These calculated values have been blurred a little, so none is exact.

According to approximate PBE0, the (3+/+) thermodynamic transition level above the valence band edge for the (S_O + H_i) complex in monoclinic Ga2O3 equals about 1.30 eV.
For the (2+/+) thermodynamic transition level above the valence band edge for the (F_O + V_O) complex in hexagonal La2O3 (P-3m1), the approximate PBE0 value is about 4.18 eV.
In the approximate HSE06 description of the (Zn_Al + Zn_Al) complex in AlN, the (−/2−) thermodynamic transition level above the valence band edge is 1.7 eV.
Here the (0/−) thermodynamic transition level above the valence band edge for the (C_O + C_O) complex in low quartz (SiO2) is given by approximate PBE0 as 6.6 eV.
Applied to the (Al_Hf + Si_Hf) complex in ZrHfO4 (Pc, ordered alloy), approximate r2SCAN gives the (0/−) thermodynamic transition level above the valence band edge as about 1.3 eV.
For F on O's site next to interstitial H in HfSiO4 (I41/amd) (remark: the host may rearrange around F_O–H_i(-2)), the (0/2−) thermodynamic transition level above the valence band edge expected from approximate PBE0 is 6.49 eV.
Our approximate HSE06 estimate of the (0/−) thermodynamic transition level above the valence band edge for the (Ge_Al + Hf_Al) complex in AlN is about 4.2 eV.
Based on approximate r2SCAN, the (0/−) thermodynamic transition level above the valence band edge for O on N's site next to S on N's site in wurtzite AlN (P63mc) (remark: at or just beyond a band edge in HSE06) is estimated at about 5.6 eV.
The approximate r2SCAN (0/−) thermodynamic transition level above the valence band edge for the (Al_Y + Zr_Y) complex in bixbyite Y2O3 is 4.4 eV.
Entry for the point defect As_B in cubic BAs (F-43m): approximate r2SCAN (2+/+) thermodynamic transition level above the valence band edge = 0.60 eV.
Going by approximate r2SCAN, the (2+/+) thermodynamic transition level above the valence band edge for the (F_O + V_Ge) complex in quartz-type GeO2 (remark: a lower state of F_O–v_Ge(+2) may be missing; F_O–v_Ge(+1) can rearrange into a lower defect; F_O–v_Ge can rearrange into a lower defect) should be 0.2 eV.
Note on the (Ca_Zr + Ta_Zr) complex in monoclinic ZrO2 (P21/c) (remark: the host may rearrange around Ca_Zr–Ta_Zr(+1)): (+/−) thermodynamic transition level above the valence band edge with approximate r2SCAN is about 0.16 eV.
As for the (Mg_Hf + Li_i) complex in monoclinic HfO2 (remark: the host may rearrange around Mg_Hf–Li_i(+1)), the (+/−) thermodynamic transition level above the valence band edge with approximate r2SCAN comes out at 0.13 eV.
Note that the approximate PBE0 (+/−) thermodynamic transition level above the valence band edge for the (Mg_Zr + H_i) complex in monoclinic ZrO2 (P21/c) (remark: the host may rearrange around Mg_Zr–H_i(+1)) is 1.41 eV.
The approximate PBE0 number for the (2+/+) thermodynamic transition level above the valence band edge of the (Al_Si + Si_Hf) complex in zircon-type HfSiO4 (remark: Al_Si–Si_Hf(+1) can rearrange into a lower defect; Al_Si–Si_Hf can rearrange into a lower defect; the host may rearrange around Al_Si–Si_Hf(+1); the host may rearrange around Al_Si–Si_Hf(+2)) is about 0.5 eV.
[approximate HSE06] The (−/2−) thermodynamic transition level above the valence band edge for the (S_O + Zr_Si) complex in α-quartz SiO2 (P3221) (remark: some electrons of S_O–Zr_Si(-2) may be the host's own) is about 6.79 eV.
